{"compound": "cesium chloride (110)/cesium hexachloroplatinate (110) heterojunction", "method": "ML-r2SCAN+rVV10 with HSE06 band edges", "hole barrier from CsCl into Cs2PtCl6 [eV]": 0.90}
{"compound": "tetragonal CoGa2RuY(100) slab", "space_group": "I-4m2, no. 119", "method": "ML-r2SCAN", "E_vac − EF [eV]": 4.09}
{"compound": "tetragonal AsGe2Hf2", "space_group": "P4/mbm, no. 127", "method": "ML-r2SCAN", "bulk modulus B0 [GPa]": 122}
{"compound": "CuPd(110)/strontium fluoride (110) stack", "method": "ML-r2SCAN+rVV10 with HSE06 band edges", "Schottky barrier to the conduction band [eV]": 4.40}